K1 Mg4 O12 P3 [Pnnm, no. 58]; ML-hybrid DFT (HSE06); high-frequency dielectric constant ε∞: 2.41
amorphous Si32.4Ti2.9Y1.5O43.6N19.6; an ML model of a learned potential; density: 2.70 g cm⁻³
NaZnPO4·H2O(010) [Pna21, no. 33], from the bulk band edges; ML-hybrid DFT (HSE06); VBM depth below vacuum: 7.77 eV
As2 P4 Pa3 Rb3 [P-3m1, no. 164]; ML-DFT (r2SCAN); G: 25.8 GPa
MgTe (magnesium telluride) [P63/mmc, no. 194], Zn replacing Mg (ZnMg), optimal growth conditions for forming the defect; ML-r2SCAN+rVV10 with HSE06 band edges (remark: further charges may be stable); formation energy (EF = Eg/2): 0.75 eV
amorphous Zr86Ta11Ca3; ML-DFT (r2SCAN) (remark: a learned potential made the glass; the modulus is about 15% above a fully relaxed glass's); modulus of elasticity: 62 GPa
C1 Mg1 N2 [Pna21, no. 33]; ML-r2SCAN+rVV10; estimated electronic band gap: 4.70 eV
monolayer WSSe (S side down) on NiAl(110); ML-r2SCAN+rVV10; unrelaxed separation energy per unit area: 0.65 J m-2
ZnZrO3 [R3c]; ML-hybrid DFT (HSE06); high-frequency dielectric constant ε∞: 4.23
Co2 O3 Te1 [Pm, no. 6]; ML-DFT (r2SCAN); bulk modulus: 60 GPa
Hf-Ir compound Hf5Ir3 [P63/mcm, no. 193]; ML-BEEF-vdW; formation energy per atom: -0.79 eV/atom
GaSb/In0.8125Ga0.1875As0.75P0.25 interface, (001) orientation, at the in-plane lattice constant of GaSb; ML-HSE06 with spin–orbit coupling (remark: this method failed a lab check); valence band lineup (GaSb measured from In0.8125Ga0.1875As0.75P0.25): 0.54 eV